# Estimates from a network trained on simulations for materials that may not exist (not first-principles results)

According to ML-r2SCAN+rVV10, Sb2 Sc1 Y1 Zr2 in I4mm, #107 has an ω_p of 3.24 eV.